Estimates, from a fitted model

For each compound: ML-estimated energy gap [eV]; ML-estimated ε_0; ML-estimated incompressibility [GPa]
GaSiAgS4: 3.44, 8, 45.2
Al0.95Sb0.3Ga0.05As0.7: 1.74, 11, 69
BiOCl0.18Br0.82: 2.76, 46, 45.6
Li3Ta2AlCd4P8: 1.61, 14, 55
GeNF: 4.24, 9, 65
Ge0.25Sn0.75Te: 0.34, 90, 34.0
SrHI0.85Cl0.15: 4.35, 10, 23.4
La5Cu6.33S6.7O0.3Se4: 1.75, 18, 69